According to ML-r2SCAN+rVV10, C3H5CuIN3S (P2_1/c) has a predicted band gap of 2.52 eV. At the ML-DFT-r2SCAN level, Hf3Rh4Zn (P4/mmm) shows a predicted band gap of 0.00 eV.